Surrogate-model predictions

| Crystal | Symmetry | System | Theory | Remark | Result |
|---|---|---|---|---|---|
| α-Al2O3 | R-3c | Ba on Al's site next to Ca on Al's site | ML-estimated HSE06 | shallow levels aren't counted | transition level ε(-/2-) measured from the VBM 2.29 eV |
| monoclinic ZrO2 | P21/c | La on Zr's site next to S on O's site | ML-estimated HSE06 | shallow levels aren't counted | transition level ε(7+/5+) measured from the VBM 0.32 eV |
| quartz-type GeO2 | - | silicon replacing germanium adjacent to chlorine replacing oxygen | ML-predicted HSE06 | shallow levels aren't counted | transition level ε(+/0) measured from the VBM 5.11 eV |
| hexagonal La2O3 | - | phosphorus replacing lanthanum adjacent to lithium replacing lanthanum | ML-HSE06 | shallow levels aren't counted | transition level ε(2-/4-) measured from the VBM 4.55 eV |
| ZrSiO4 | I41/amd | Be on Si's site next to Nb on Zr's site | estimated HSE06 | shallow levels aren't counted | transition level ε(0/-) measured from the VBM 1.2 eV |
| ceria (CeO2) | - | lithium replacing cerium adjacent to boron replacing cerium | estimated HSE06 | shallow levels aren't counted | transition level ε(2-/4-) measured from the VBM 1.74 eV |
| rutile O2Sn | P4_2/mnm, no. 136 | interstitial nitrogen adjacent to interstitial iron | surrogate HSE06 | shallow levels aren't counted | transition level ε(2+/+) measured from the VBM 1.28 eV |
| alpha-GaN | - | interstitial copper adjacent to magnesium replacing gallium | estimated HSE06 | shallow levels aren't counted | transition level ε(+/0) measured from the VBM 1.2 eV |
| rock-salt MgO | - | interstitial nickel adjacent to nitrogen replacing oxygen | ML-HSE06 | shallow levels aren't counted | transition level ε(3+/2+) measured from the VBM 0.41 eV |
| diamond-cubic Ge | Fd-3m | Sb on Ge's site next to interstitial Li | ML-HSE06 | shallow levels aren't counted | transition level ε(2+/0) measured from the VBM 0.64 eV |
| α-quartz SiO2 | P3221 | As on O's site next to C on O's site | estimated HSE06 | shallow levels aren't counted | transition level ε(0/-) measured from the VBM 4.85 eV |
| zinc-blende GaSb | F-43m | Li on Ga's site next to Si on Sb's site | estimated HSE06 | shallow levels aren't counted | transition level ε(-/2-) measured from the VBM 0.14 eV |
| wurtzite BeO | P63mc | Lu on Be's site next to interstitial C | ML-predicted HSE06 | shallow levels aren't counted | transition level ε(0/-) measured from the VBM 5.36 eV |
| B3 AlAs | - | aluminum vacancy defect adjacent to an aluminum-on-arsenic antisite defect | ML-predicted HSE06 | shallow levels aren't counted | transition level ε(-/2-) measured from the VBM 1.62 eV |
| monoclinic indium gallium zinc oxide InGaZnO4 | P2/m, no. 10 | indium vacancy defect adjacent to selenium replacing oxygen, long-range-ordered alloy | ML-estimated HSE06 | shallow levels aren't counted | transition level ε(4+/3+) measured from the VBM 0.33 eV |
| 4H-CSi | - | carbon vacancy defect adjacent to niobium replacing carbon | surrogate HSE06 | shallow levels aren't counted | transition level ε(2+/+) measured from the VBM 0.99 eV |
| molybdenite (MoS2) | P6_3/mmc, no. 194 | molybdenum-on-sulfur antisite defect adjacent to manganese replacing molybdenum | estimated HSE06 | shallow levels aren't counted | transition level ε(0/-) measured from the VBM 1.09 eV |
| hafnon (HfO4Si) | - | tungsten replacing silicon adjacent to magnesium replacing silicon | ML-predicted HSE06 | shallow levels aren't counted | transition level ε(2-/3-) measured from the VBM 6.71 eV |
| HfO2 | Pca21 | Te on O's site next to interstitial O | surrogate HSE06 | shallow levels aren't counted | transition level ε(2-/4-) measured from the VBM 5.79 eV |
| bixbyite In2O3 | Ia-3, no. 206 | oxygen self-interstitial adjacent to interstitial copper | surrogate HSE06 | shallow levels aren't counted | transition level ε(2+/+) measured from the VBM 1.31 eV |
| HfZrO4 | Pc | La on Hf's site next to a vacancy of Zr, an ordered alloy | surrogate HSE06 | shallow levels aren't counted | transition level ε(3-/5-) measured from the VBM 2.28 eV |
| beta-N4Si3 | P6_3/m, no. 176 | manganese replacing silicon adjacent to arsenic replacing nitrogen | ML-predicted HSE06 | shallow levels aren't counted | transition level ε(0/-) measured from the VBM 2.45 eV |
| beta-Ga2O3 | C2/m, no. 12 | zinc replacing gallium adjacent to molybdenum replacing gallium | estimated HSE06 | shallow levels aren't counted | transition level ε(+/0) measured from the VBM 2.48 eV |
| Cu2O | Pn-3m | Cl on O's site next to Mn on Cu's site | surrogate HSE06 | shallow levels aren't counted | transition level ε(+/0) measured from the VBM 0.95 eV |